Learned estimates of DFT results for possibly hypothetical materials:

film of a-Ta0.8Ca0.2O2.2 on GaN; ML-r2SCAN with hybrid band edges (remark: a learned potential made the glass; this method failed a lab check); conduction-band offset (Ta0.8Ca0.2O2.2 minus GaN) 1.51 eV
amorphous Al0.6Sn0.4O1.24N0.31 on monolayer MoTe2; ML-r2SCAN with hybrid band edges (remark: a learned potential made the glass; this method failed a lab check); conduction-band offset (Al0.6Sn0.4O1.24N0.31 minus MoTe2) -0.20 eV
amorphous Al0.9Sn0.1O1.55 on 4H-SiC; ML-r2SCAN with hybrid band edges (remark: a learned potential made the glass; this method failed a lab check); conduction-band offset (Al0.9Sn0.1O1.55 minus 4H-SiC) 0.07 eV
film of a-Si0.7Mg0.3O1.03N0.44 on GaP; ML-r2SCAN with hybrid band edges (remark: a learned potential made the glass; this method failed a lab check); conduction-band offset (Si0.7Mg0.3O1.03N0.44 minus GaP) 2.33 eV
amorphous Al0.8Zr0.2O1.37N0.15 on Si; ML-r2SCAN with hybrid band edges (remark: a learned potential made the glass; this method failed a lab check); conduction-band offset (Al0.8Zr0.2O1.37N0.15 minus Si) 1.41 eV
amorphous B0.9Sc0.1O1.29N0.14 on InAs; ML-r2SCAN with hybrid band edges (remark: a learned potential made the glass; this method failed a lab check); conduction-band offset (B0.9Sc0.1O1.29N0.14 minus InAs) 5.11 eV
film of a-La0.9Mg0.1O1.45 on Ge; ML-r2SCAN with hybrid band edges (remark: a learned potential made the glass; this method failed a lab check); conduction-band offset (La0.9Mg0.1O1.45 minus Ge) 2.78 eV
film of a-Hf0.9Ti0.1O2 on WS2 monolayer; ML-r2SCAN with hybrid band edges (remark: a learned potential made the glass; this method failed a lab check); conduction-band offset (Hf0.9Ti0.1O2 minus WS2) 1.52 eV
film of a-Al0.8La0.2O1.09N0.27 on Si; ML-r2SCAN with hybrid band edges (remark: a learned potential made the glass; this method failed a lab check); conduction-band offset (Al0.8La0.2O1.09N0.27 minus Si) 1.51 eV
film of a-Ti0.6Ga0.4O1.8 on Si; ML-r2SCAN with hybrid band edges (remark: a learned potential made the glass; this method failed a lab check); conduction-band offset (Ti0.6Ga0.4O1.8 minus Si) 0.32 eV
amorphous Ba0.6Be0.4O1.9 on InAs; ML-r2SCAN with hybrid band edges (remark: a learned potential made the glass; this method failed a lab check); conduction-band offset (Ba0.6Be0.4O1.9 minus InAs) 3.38 eV
amorphous CaO on 4H-SiC; ML-r2SCAN with hybrid band edges (remark: a learned potential made the glass; this method failed a lab check); conduction-band offset (CaO minus 4H-SiC) -0.60 eV